Estimated by a model fitted to DFT

1. monoclinic HfO2 (space group P21/c), indium replacing a hafnium atom paired with a nitrogen interstitial: estimated HSE06 (remark: shallow levels aren't counted) -2/-4 thermodynamic level (from VBM) 3.92 eV